Learned estimates of DFT results (not calculations)

| Compound | Symmetry | System | Functional | Remark | Result |
|---|---|---|---|---|---|
| film of CuPd(110) on molybdite-structured MoO₃(100) | - | - | ML-r2SCAN+rVV10 | this method failed a lab check | W_sep 0.81 J/m^2 |
| hexagonal ZnO(0001)A/tetragonal Pd₄S(100) interface | - | - | ML-r2SCAN+rVV10 | this method failed a lab check | W_sep 2.28 J/m^2 |
| MnAsS₃ | #12 | sulfur vacancy, at the defect's most favorable μ limit | ML-r2SCAN+rVV10 with HSE06 band edges | further charges may be stable | energy of defect formation with the Fermi level at the gap centre 0.90 eV |
| Rb₄CaP | #164 | - | ML-DFT-LDA | - | enthalpy of formation -0.32 eV atom⁻¹ |
| Immm Li2PdO2(001) on Fd-3m ZrMo2(100) | - | - | ML-r2SCAN+rVV10 | this method failed a lab check | W_sep 3.67 J/m^2 |
| BaAgZn | #187 | (0001) slab | ML-r²SCAN | - | γ_surf 0.61 J/m^2 |
| InAlP (In content 56.25%)/In₀.₉₃₇₅Al₀.₀₆₂₅As₀.₃₁₂₅P₀.₆₈₇₅ heterostructure on GaAs(001) | - | - | ML-HSE06 + spin-orbit coupling | this method failed a lab check | ΔEv (In₀.₅₆₂₅Al₀.₄₃₇₅P relative to In₀.₉₃₇₅Al₀.₀₆₂₅As₀.₃₁₂₅P₀.₆₈₇₅) -0.57 eV |
| 3C-SiC(100) covered by Lu₃Si₅ | - | - | ML-r²SCAN | - | interfacial energy σ 1.72 J/m^2 |
| Y₂CuCaAl | #44 | - | ML-r²SCAN | - | rigidity modulus 24.7 GPa |
| NaCaMgAlSi4O12 | C2 | - | ML-r2SCANh | - | enthalpy of formation -3.12 eV atom⁻¹ |
| GaSb(100) covered by Ca₅Ge₃ | - | - | ML-r²SCAN | - | interfacial energy σ -0.56 J/m^2 |
| amorphous Ta-Al-O-N (cation ratio Ta:Al = 60:40, N/(N+O) = 0.41) | - | - | ML-r2SCAN+rVV10 | a learned potential made the glass | material density 7.23 g/cm^3 |
| Li₂TaGeO₆ | #34 | - | ML-r²SCAN | - | bulk modulus K 102 GPa |
| YAl₂Ga₂N₅ | #199 | - | ML-r²SCAN | - | valence-band hole effective mass 2.30 m_e |
| ScZn₂O₂(VO₄) | #62 | T = 300 K | ML-r²SCAN | - | lattice thermal conductivity κ_pure of isotopically pure material 2.17 W/(m·K) |
| neodymium aluminum oxide (NdAlO₃) | #62 | - | ML-r²SCAN | - | ε(0) 19.6 |
| InGaAs (In content 43.75%)/Si heterostructure on GaAs(110) | - | - | ML-HSE06 + spin-orbit coupling | this method failed a lab check | ΔEc (Si relative to In₀.₄₃₇₅Ga₀.₅₆₂₅As) -0.11 eV |
| Mn in the Al matrix (T = 550 K) | - | - | ML-r²SCAN | - | ΔG_seg (bulk → GB) -0.10 eV |
| In₀.₃₁₂₅Al₀.₃₁₂₅Ga₀.₃₇₅As₀.₆₂₅Sb₀.₃₇₅/InAlAs (In content 81.25%) heterostructure on InP(001) | - | - | ML-HSE06 + spin-orbit coupling | this method failed a lab check | ΔEc (In₀.₈₁₂₅Al₀.₁₈₇₅As relative to In₀.₃₁₂₅Al₀.₃₁₂₅Ga₀.₃₇₅As₀.₆₂₅Sb₀.₃₇₅) -0.47 eV |
| monolayer Bi2Se3 on Pd(110) | - | - | ML-r2SCAN+rVV10 | - | unrelaxed interfacial cleavage energy 2.29 J/m^2 |
| cerium monoantimonide (CeSb) | #123 | - | ML-r2SCAN+rVV10 | - | Drude plasma energy ħΩ_p 3.02 eV |
| AlN(0001) covered by C₄₉-TiSi₂ | - | - | ML-r²SCAN | - | interfacial energy σ 2.02 J/m^2 |
| GaAl₃P₄ | #215 | magnesium substitutional on gallium | ML-HSE | further charges may be stable | acceptor ionization energy (−/0) 0.08 eV |
| Fm-3m Cu(110) on Fm-3m CaS(100), fit 2 | - | - | ML-r2SCAN+rVV10 with HSE06 band edges | this method failed a lab check | Ec − EF at the interface 0.79 eV |